Estimates, from a fitted model

Columns: ML-estimated band gap energy [eV]; ML-estimated melting point [kelvin]; ML-estimated formation enthalpy [eV/atom]
Ce0.86Gd0.14O2: 3.14 2700 -3.79
TlNaSe2: 1.52 840 -0.66
La3CuO6: 1.83 2000 -3.04
SrTcO2.8N0.2: 1.11 1900 -2.31
Y2ZnSe4: 1.81 1700 -1.76
ZnSb3Cl11: 3.85 410 -1.04
R3m In4MgSb4S: 0.54 980 -0.32
Mn2SSe: 2.92 1600 -0.91